Surrogate-model predictions for materials that may not exist (not first-principles results):

ML-r²SCAN+rVV10 with HSE06 band edges run on K2Te (111) covered by MnPt (110) (remark: this method failed a lab check) finished: Schottky barrier height for electrons = 0.5 eV
ML-r²SCAN run on NiAl/AlN (10-10) interface finished: interface energy per unit area = 2.3 J/m²
ML-r²SCAN+rVV10 with HSE06 band edges run on I4/mmm Ba2ZnN2(001) on Pm-3m SrTiO3(100) finished: valence band offset of Ba2ZnN2 with respect to SrTiO3 = 1.4 eV
an ML model of a dielectric-dependent hybrid + spin-orbit coupling run on SrHf0.5Ti0.5O3/K0.5Na0.5TaO3 on KNb0.5Sb0.5O3(001) (remark: this method failed a lab check) finished: conduction band offset of K0.5Na0.5TaO3 with respect to SrHf0.5Ti0.5O3 = -0.8 eV
ML-r²SCAN with HSE06 band edges run on Cu2ZnSiTeS3 [Cm], Zn vacancy, in the growth that favours it most (remark: further charges may be stable) finished: defect formation enthalpy with the Fermi energy at midgap = 0.2 eV
ML-r²SCAN+rVV10 run on C4H6MnN6O3 [No. 14] finished: conduction-band effective mass = 7 mₑ
ML-r²SCAN, without spin-orbit coupling, over all directions run on Sr2ZrGeO6 [No. 87] finished: conduction-band effective mass = 0.9 mₑ
ML-HSE run on CaF2 (calcium difluoride) [No. 194] finished: optical dielectric constant = 2.2
ML-r²SCAN+rVV10 run on LaTh [P4/mmm] finished: formation enthalpy = 0.0 eV/atom
ML-r²SCAN run on V2Ni5Pt5 [R3m] finished: formation enthalpy = -0.3 eV/atom
ML-r²SCAN run on Bi15SnTe16(100) [No. 229] finished: E_surf = 0.2 J/m²
an ML model of the study of adsorption in HSE06 (starting from r²SCAN's structures) run on MgAl2SiP4(210) [No. 31] finished: hydrogen adsorption energy calculated with the HSE06 hybrid functional = 0.2 eV